CaIrPdGe2 in I-4m2 by ML-DFT-r2SCAN → ε2^inter(1 eV) 30.6
Ni9Pd10Rh2 in P4 by ML-DFT-r2SCAN → ε2^inter(1 eV) 47.2